# ML estimates

the Ga0.9375In0.0625As/In0.5Al0.25Ga0.25P interface on GaAs(001) was studied in ML-HSE06 + spin-orbit coupling, where its estimated E_g(first layer) equals 1.19 eV.
the In0.5Al0.1875Ga0.3125As/In0.125Al0.875As0.5Sb0.5 interface on InP(001) was studied in ML-HSE06 + spin-orbit coupling, where its estimated E_g(first layer) equals 0.91 eV.
Ga0.4375Al0.5625As0.875P0.125/Al0.9375Ga0.0625As on GaP(110) was studied in ML-HSE06 + spin-orbit coupling, where its estimated E_g(first layer) equals 1.33 eV.
the InP0.8125As0.1875/Cd0.9375Zn0.0625Se interface on Hg0.0625Cd0.9375S(001) was studied in ML-HSE06 + spin-orbit coupling, where its estimated E_g(first layer) equals 1.17 eV.
the Mg0.375Hg0.625S/AlSb0.4375As0.5625 interface on In0.25Al0.75As(001) was studied in ML-HSE06 + spin-orbit coupling, where its estimated E_g(first layer) equals 1.53 eV.
the In0.5Al0.375Ga0.125P/GaP0.4375As0.5625 interface on In0.6875Al0.3125P(110) was studied in ML-HSE06 + spin-orbit coupling, where its estimated E_g(first layer) equals 2.11 eV.
Within ML-HSE06 + spin-orbit coupling, Ge0.96875Sn0.03125/Si0.15625Ge0.84375 on Ge(001) is found to have an estimated E_g(first layer) of 0.61 eV.
the Si/In0.125Al0.125Ga0.75P interface on GaSb(001) was studied in ML-HSE06 + spin-orbit coupling, where its estimated E_g(first layer) equals 0.176 eV.
the Ga0.75In0.25N/ZnO interface on Al0.6875Ga0.3125N(0001) was studied in ML-HSE06 + spin-orbit coupling, where its estimated E_g(first layer) equals 2.15 eV.
the Ga0.9375Al0.0625As/Ga0.125Al0.875As interface on AlAs0.875Sb0.125(001) was studied in ML-HSE06 + spin-orbit coupling, where its estimated E_g(first layer) equals 1.17 eV.
Within ML-HSE06 + spin-orbit coupling, the GaSb/GaAs0.375P0.5Sb0.125 interface on GaAs(110) is found to have an estimated E_g(first layer) of 0.339 eV.
Within ML-HSE06 + spin-orbit coupling, the Al0.25In0.75As/In0.9375Al0.0625As0.6875Sb0.3125 interface on In0.5Ga0.5As(001) is found to have an estimated E_g(first layer) of 0.90 eV.